Values estimated by a neural network for known or invented materials (not simulated directly):

Formula  Symmetry  System  Theory  Remark  Result
(114)-oriented Li₆Te₂S surface  I4/mmm  -  ML-r2SCAN  -  surface energy 0.3 J/m²
(110)-oriented Ga₂RhLa₅ surface  Pbam  -  ML-r2SCAN+rVV10  -  work function 2.8 eV
Sn₃MgBe₄P₁₆O₄₈  P1  -  ML-HSE06  -  estimated band gap 5.3 eV
(214)-oriented Au₅TiMg₄ surface  P4/mmm  -  ML-r2SCAN  -  surface energy 1.1 J/m²
a-Al₀.₉₂La₀.₀₅Y₀.₀₃O₀.₆N₀.₆  -  -  ML-r2SCAN with HSE06's shift  a learned potential made the glass; this method failed a lab check  estimated Tauc gap 4.4 eV
(103)-oriented YCo₂N₃ surface  I4̄m2  -  an ML model of the study of adsorption in HSE06 (starting from r2SCAN+rVV10's structures)  -  adsorption energy of O by HSE06 0.1 eV
MgGeWO₆  P3̄1c  -  ML-r2SCAN  -  static permittivity 20
NiGa on CdS(000-1)  -  -  ML-r2SCAN  -  interface energy 0.8 J/m²
fcc Au  -  dilute Rh dopant  ML-r2SCAN  -  heat of solution from its element 0.5 eV
Ta₃Tl₂HS₆  P6₃/mcm  -  ML-HSE06  -  estimated band gap 0.0 eV
a-HfO₂-MgO-B₂O₃ (molar ratio 49.4:35.6:14.9)  -  -  ML-r2SCAN+rVV10  a learned potential made the glass  density 6.3 g/cm³
Mg₅SrSe₂S₆  P2₁/c  -  ML-r2SCAN+rVV10  -  mean linear thermal expansion at 300 K 14 ppm/K
a-Al₂O₃-Ta₂O₅ (molar ratio 61:39)  -  -  ML-r2SCAN+rVV10  a learned potential made the glass  formation energy -3.1 eV/atom
amorphous SiO₂/HfO₂ with a mixed-oxide dipole layer (75% Cs, 25% Lu)  -  -  ML-r2SCAN  a learned potential made the glass; this method failed a lab check; the HfO2 is largely crystalline  threshold shift -1.74 V
CdSTe (Te fraction 0.75)/ZnMgTe (Zn fraction 0.3125) heterojunction, pseudomorphic on CdTe(001)  -  -  ML-HSE06 + spin-orbit coupling  this method failed a lab check  electron barrier from the first layer into the second 1.0 eV
PtAg₄Ga₅Sc₄Ba₃  Pmm2  -  ML-r2SCAN  -  bulk modulus 53 GPa
Nb2AlC on InGaAs2(001)  -  -  ML-r2SCAN  -  interface energy 0.4 J/m²
SnInAu₂Ca  I4̄m2  -  ML-r2SCAN  -  shear modulus 16 GPa
ZrVB₃  Cmcm  -  ML-r2SCAN  -  estimated band gap 0.0 eV
a-S₄₅As₃₀Ge₂₅  -  -  ML-r2SCAN+rVV10  a learned potential made the glass  density 3.5 g/cm³
Se(101̄0)/RbN₃(001) stack  -  -  ML-r2SCAN+rVV10  this method failed a lab check  work of separation 0.2 J/m²
MoIn₂O₆  Pbcn  neutral Vac_O, O-rich limit  ML-r2SCAN  -  defect formation energy 3.7 eV
InP/In₀.₅₆₂₅Al₀.₄₃₇₅As₀.₆₈₇₅Sb₀.₃₁₂₅ heterojunction, pseudomorphic on GaSb(001)  -  -  ML-HSE06 + spin-orbit coupling  this method failed a lab check  electron barrier from the first layer into the second 0.2 eV
Mn7Cu6Bi6P2  P4/mmm  -  ML-r2SCAN  -  plasma frequency 3.3 eV
ZnO/In₀.₀₆₂₅Al₀.₁₈₇₅Ga₀.₇₅N heterojunction, pseudomorphic on ZnO(0001)  -  -  ML-HSE06 + spin-orbit coupling  this method failed a lab check  hole barrier from the first layer into the second 0.1 eV
amorphous Al47Ca42Si11 oxide  -  -  ML-r2SCAN+rVV10  a learned potential made the glass  formation energy -3.3 eV/atom
Ca4TiN4  C2/m  (001) surface, from the bulk band edges  ML-r2SCAN  -  ionization potential 2.0 eV
Ca2La6Sc4O17  Cmc21  -  ML-r2SCAN  -  mean lattice thermal conductivity with one isotope of each element at 300 K by the Boltzmann equation in r2SCAN 1.9 W/(m K)
MgZn2O3  P3  -  ML-r2SCAN  -  electronic permittivity by r2SCAN 3.6
SnPt₆U  P4/mmm  -  ML-r2SCAN  -  energy of formation -0.6 eV per atom
Cd₅SeS₄  R3m  N_Se  ML-HSE06  further charges may be stable  transition level above valence band (0/-1) 0.5 eV
Zn₂Ba₂ClF₇  R3m  -  ML-r2SCAN  -  bulk modulus 71 GPa